Values estimated by a neural network for materials that may not exist (not simulated directly)

ML-HSE06 + SOC predicts that an InP/InxAl1−xAs (x = 0.1875) heterostructure grown on GaAs(001) (remark: this method failed a lab check) has a valence-band edge of InP above that of In0.1875Al0.8125As of 0.06 eV.
ML-r²SCAN with HSE06 band edges predicts that Ni3Ge on AlGaN2(000-1) (remark: this method failed a lab check) has a Schottky barrier height for electrons of 2.24 eV.
ML-HSE06 gives AgHgGaSe3 (C2221) an optical permittivity ε_opt of 7.89.
ML-r²SCAN+rVV10 gives amorphous Hf68Lu22Al10 oxynitride with 36% N (remark: a learned potential made the glass) an energy of formation ΔE_f of -2.94 eV per atom.